Machine-learning estimates, not calculations

monoclinic HfO2 (P21/c), Li on Hf's site next to interstitial N
functional: ML-predicted HSE06
binding energy of the complex (energy released on pairing) for Li_Hf^3- + N_i^- ⇌ (Li_Hf–N_i)^4-: -0.21 eV

zinc-blende GaAs, Mn–Ti defect pair (Mn_Ga–Ti_Ga)
functional: ML-estimated HSE06
binding energy of the complex (energy released on pairing) for E_F = E_v + E_g/2: 0.4 eV

wurtzite AlN, Fe–H defect pair (Fe_Al–H_i)
functional: ML-estimated HSE06
binding energy of the complex (energy released on pairing) for n-type limit, E_F = E_c: -0.21 eV

c-BN, Cu on B's site next to Zr on B's site
functional: ML-predicted HSE06
binding energy of the complex (energy released on pairing) for Cu_B^0 + Zr_B^+ ⇌ (Cu_B–Zr_B)^+: 0.83 eV

monoclinic ZrO2 (P21/c), Mg–Y defect pair (Mg_Zr–Y_Zr)
functional: surrogate HSE06
binding energy of the complex (energy released on pairing) for n-type limit, E_F = E_c: -0.25 eV

monoclinic Ga2O3, Ca–Na defect pair (Ca_Ga–Na_i)
functional: ML-predicted HSE06
binding energy of the complex (energy released on pairing) for Ca_Ga^0 + Na_i^+ ⇌ (Ca_Ga–Na_i)^+: 0.31 eV

wurtzite ZnO (P63mc), Y–K defect pair (Y_Zn–K_i)
functional: estimated HSE06
binding energy of the complex (energy released on pairing) for Y_Zn^+ + K_i^+ ⇌ (Y_Zn–K_i)^2+: -0.45 eV

monoclinic InGaZnO4 (P2/m), Ga–Sr defect pair (Ga_Zn–Sr_Ga), ordered alloy phase
functional: surrogate HSE06
binding energy of the complex (energy released on pairing) for Ga_Zn^+ + Sr_Ga^- ⇌ (Ga_Zn–Sr_Ga)^0: 0.4 eV

diamond-cubic Ge (Fd-3m), O on Ge's site next to interstitial Fe
functional: ML-HSE06
binding energy of the complex (energy released on pairing) for p-type limit, E_F = E_v: 0.54 eV

cubic diamond (C), Si–Fe defect pair (Si_C–Fe_i)
functional: surrogate HSE06
binding energy of the complex (energy released on pairing) for p-type limit, E_F = E_v: 0.48 eV

3C-SiC (F-43m), Ge–H defect pair (Ge_Si–H_i)
functional: ML-HSE06
binding energy of the complex (energy released on pairing) for n-type limit, E_F = E_c: -0.09 eV

cubic BAs (F-43m), Ta on B's site next to interstitial Mn
functional: surrogate HSE06
binding energy of the complex (energy released on pairing) for Ta_B^2+ + Mn_i^+ ⇌ (Ta_B–Mn_i)^3+: -0.61 eV

alpha-quartz SiO2 (P3221), P–O defect pair (P_O–O_i)
functional: estimated HSE06
binding energy of the complex (energy released on pairing) for E_F = E_v + E_g/2: 4.23 eV

alpha-Al2O3 (R-3c), Zn on Al's site next to interstitial K
functional: ML-estimated HSE06
binding energy of the complex (energy released on pairing) for Zn_Al^- + K_i^- ⇌ (Zn_Al–K_i)^2-: 0.56 eV

rutile SnO2 (P42/mnm), Be–Ga defect pair (Be_Sn–Ga_Sn)
functional: ML-HSE06
binding energy of the complex (energy released on pairing) for Be_Sn^0 + Ga_Sn^0 ⇌ (Be_Sn–Ga_Sn)^0: 1.08 eV

wurtzite GaN, Cd–Lu defect pair (Cd_Ga–Lu_Ga)
functional: ML-HSE06
binding energy of the complex (energy released on pairing) for Cd_Ga^0 + Lu_Ga^0 ⇌ (Cd_Ga–Lu_Ga)^0: 0.05 eV

c-Si, C–Na defect pair (C_i–Na_i)
functional: ML-HSE06
binding energy of the complex (energy released on pairing) for C_i^0 + Na_i^+ ⇌ (C_i–Na_i)^+: 0.64 eV

hafnon (HfSiO4), Na–H defect pair (Na_Hf–H_i)
functional: estimated HSE06
binding energy of the complex (energy released on pairing) for neutral pair from neutral constituents: 6.6 eV

alpha-SnO, C on Sn's site next to Re on Sn's site
functional: surrogate HSE06
binding energy of the complex (energy released on pairing) for neutral pair from neutral constituents: 0.49 eV

monoclinic ordered Hf0.5Zr0.5O2 (Pc), Ge–vacancy defect pair (Ge_Hf–V_Hf), ordered alloy phase
functional: estimated HSE06
binding energy of the complex (energy released on pairing) for Ge_Hf^0 + V_Hf^0 ⇌ (Ge_Hf–V_Hf)^0: 0.73 eV

rutile GeO2, P–Li defect pair (P_Ge–Li_i)
functional: ML-HSE06
binding energy of the complex (energy released on pairing) for E_F = E_v + E_g/2: -0.22 eV

zinc-blende InP, Se–Cr defect pair (Se_P–Cr_i)
functional: ML-predicted HSE06
binding energy of the complex (energy released on pairing) for Se_P^+ + Cr_i^+ ⇌ (Se_P–Cr_i)^2+: -0.33 eV

zinc-blende ZnS, O–Zr defect pair (O_S–Zr_Zn)
functional: ML-predicted HSE06
binding energy of the complex (energy released on pairing) for O_S^0 + Zr_Zn^0 ⇌ (O_S–Zr_Zn)^0: 0.55 eV

cubic In2O3, Mo–Cu defect pair (Mo_In–Cu_i)
functional: ML-estimated HSE06
binding energy of the complex (energy released on pairing) for Fermi level at the host's own trapped hole's level: -2.09 eV

rutile TiO2, Mg–Cr defect pair (Mg_Ti–Cr_i)
functional: ML-estimated HSE06
binding energy of the complex (energy released on pairing) for Mg_Ti^0 + Cr_i^3+ ⇌ (Mg_Ti–Cr_i)^3+: 0.5 eV

zinc-blende Si0.5Ge0.5, Fe–Pd defect pair (Fe_Si–Pd_Ge), ordered alloy phase
functional: surrogate HSE06
binding energy of the complex (energy released on pairing) for Fe_Si^0 + Pd_Ge^- ⇌ (Fe_Si–Pd_Ge)^-: 0.76 eV

ceria (CeO2) (Fm-3m), vacancy–N defect pair (V_Ce–N_i)
functional: ML-estimated HSE06
binding energy of the complex (energy released on pairing) for V_Ce^3- + N_i^2+ ⇌ (V_Ce–N_i)^-: 4.02 eV

zinc-blende CdTe (F-43m), Ni–P defect pair (Ni_Cd–P_Te)
functional: estimated HSE06
binding energy of the complex (energy released on pairing) for neutral pair from neutral constituents: 0.05 eV

cubic CaF2, vacancy–N defect pair (V_Ca–N_i)
functional: ML-estimated HSE06
binding energy of the complex (energy released on pairing) for V_Ca^2- + N_i^2+ ⇌ (V_Ca–N_i)^0: 3.55 eV

cubic MgO (Fm-3m), C–N defect pair (C_O–N_O)
functional: ML-HSE06
binding energy of the complex (energy released on pairing) for C_O^2- + N_O^- ⇌ (C_O–N_O)^3-: -0.55 eV

2H-WS2 (P63/mmc), Mg–Cr defect pair (Mg_W–Cr_i)
functional: ML-predicted HSE06
binding energy of the complex (energy released on pairing) for neutral pair from neutral constituents: 3.68 eV

hexagonal La2O3 (P-3m1), Al–Cu defect pair (Al_La–Cu_La)
functional: surrogate HSE06
binding energy of the complex (energy released on pairing) for Al_La^+ + Cu_La^0 ⇌ (Al_La–Cu_La)^+: 0.58 eV